Machine-learning estimates, not calculations

We ran ML-predicted HSE06 hybrid DFT on interstitial F diffusion in 3C-silicon carbide (+1 charge state) and found that its migration barrier is 2.7 eV.